Values estimated by a neural network for materials that may not exist (not first-principles results):

Crystal & Symmetry & Case & Functional & Result \\
\hline
Ca2ZnP2 & P21/c & - & ML-DFT (r2SCAN) & effective hole mass 0.6 m_e \\
AlSiON & Pca21 & carriers: holes & ML-HSE06 with spin-orbit coupling where it matters, averaged at 300 K & average effective mass of holes with the HSE06 hybrid functional 0.6 m_e \\
PbLaBiO6 & P312 & - & ML-DFT (r2SCAN) & effective hole mass 5 m_e \\
FeInSbO6 & C2/c & - & ML-r2SCAN+U & effective hole mass 3 m_e \\